LaLu0.75Al0.25O3–PbTiO3 heterointerface, (001) orientation, at the in-plane lattice constant of YScO3 by an ML model of a dielectric-dependent hybrid + spin-orbit coupling (remark: this method failed a lab check) => hole barrier from LaAl0.25Lu0.75O3 into PbTiO3 -0.6 eV
β-Ga0.75Al1.25O3–β-In0.25Al0.75GaO3 heterointerface, (001) orientation, at the in-plane lattice constant of β-Al0.25Ga1.75O3 by an ML model of a dielectric-dependent hybrid + spin-orbit coupling (remark: this method failed a lab check) => hole barrier from β-Al1.25Ga0.75O3 into β-Al0.75In0.25GaO3 -0.2 eV
LaScO3/K0.5Na0.5NbO3 on NdScO3(001) by an ML model of a dielectric-dependent hybrid + spin-orbit coupling (remark: this method failed a lab check) => hole barrier from LaScO3 into K0.5Na0.5NbO3 -0.2 eV
SrHfO3–Pb0.5Sr0.5ZrO3 heterointerface, (001) orientation, at the in-plane lattice constant of LaScO3 by an ML model of a dielectric-dependent hybrid + spin-orbit coupling (remark: this method failed a lab check) => hole barrier from SrHfO3 into Sr0.5Pb0.5ZrO3 -1.4 eV
KNb0.25Ta0.75O3–PbTiO3 heterointerface, (001) orientation, at the in-plane lattice constant of Ba0.5Sr0.5ZrO3 by an ML model of a dielectric-dependent hybrid + spin-orbit coupling (remark: this method failed a lab check) => hole barrier from KTa0.75Nb0.25O3 into PbTiO3 -0.7 eV
Na0.5K0.5TaO3–BiGaO3 heterointerface, (001) orientation, at the in-plane lattice constant of Ba0.5Pb0.5TiO3 by an ML model of a dielectric-dependent hybrid + spin-orbit coupling (remark: this method failed a lab check) => hole barrier from K0.5Na0.5TaO3 into BiGaO3 -1.0 eV
LaAl0.5Ga0.5O3/SrTiO3 on GdScO3(001) by an ML model of a dielectric-dependent hybrid + spin-orbit coupling (remark: this method failed a lab check) => hole barrier from LaAl0.5Ga0.5O3 into SrTiO3 -0.2 eV
β-Al0.5In0.25Ga1.25O3/β-Al0.75In0.25GaO3 on β-AlIn0.25Ga0.75O3(010) by an ML model of a dielectric-dependent hybrid + spin-orbit coupling (remark: this method failed a lab check) => hole barrier from β-Al0.5In0.25Ga1.25O3 into β-Al0.75In0.25GaO3 0.1 eV
K0.5Ag0.5Ta0.5Nb0.5O3/CaZr0.75Ti0.25O3 on CaZr0.5Ge0.5O3(001) by an ML model of a dielectric-dependent hybrid + spin-orbit coupling (remark: this method failed a lab check) => hole barrier from K0.5Ag0.5Ta0.5Nb0.5O3 into CaZr0.75Ti0.25O3 0.7 eV
KTaO3–LaSc0.5Al0.5O3 heterointerface, (001) orientation, at the in-plane lattice constant of SrHfO3 by an ML model of a dielectric-dependent hybrid + spin-orbit coupling (remark: this method failed a lab check) => hole barrier from KTaO3 into LaAl0.5Sc0.5O3 0.1 eV
SrZr0.25Sn0.75O3/SrZrO3 on PbSn0.5Ti0.5O3(001) by an ML model of a dielectric-dependent hybrid + spin-orbit coupling (remark: this method failed a lab check) => hole barrier from SrZr0.25Sn0.75O3 into SrZrO3 -0.2 eV
Ba0.5Ca0.5Sn0.75Ti0.25O3/LaScO3 on NdGaO3(001) by an ML model of a dielectric-dependent hybrid + spin-orbit coupling (remark: this method failed a lab check) => hole barrier from Ba0.5Ca0.5Sn0.75Ti0.25O3 into LaScO3 -0.7 eV